Estimates, from a fitted model

Columns: ML-estimated band gap [electron-volts]; ML-estimated Debye θ [K]
Br5Pd2Rb is 1.67, 126
Dy₂ZnB₄O₁₀ is 5.92, 564
Cd₀.₇₁Be₀.₂₉Te is 2.14, 186
Sr₃Al₂Sn₂Hg₂Se₁₂ is 2.11, 195
BaInAlTe4 is 1.72, 163
K₂CoAuCl₇ is 1.90, 161
Al₀.₀₂B₀.₉₈N is 5.99, 1496
Ca₂CdP₁.₉₆As₀.₀₄ is 1.93, 342
Rb₅SbS₃I₂ is 2.70, 130
CsNbWO₄.₂S₁.₈ is 2.48, 223
cubic Li₁.₉₂Na₀.₀₈AgSb (F-43m) is 0.88, 261
Sn₀.₉₁Ca₀.₀₉Se is 0.82, 202
Si₀.₉₉Sn₀.₀₁ is 1.06, 608
CrBr₀.₇₅Cl₀.₂₅O is 2.14, 289
Al2Cd2S5 is 3.36, 271
ZnAl₂Se₁.₆S₂.₄ is 3.63, 317